Estimates, from a fitted model

# ML-estimated Debye temperature [kelvin]
CHoNi2O2: 384
Fe0.41Ni0.59Zr2: 229
Eu2Ir2Se7: 202
C2GeNi3: 449
Ca2InAu2: 202
HfIP: 185
CuInSe1.9Te0.1: 223
Ag2HNi: 267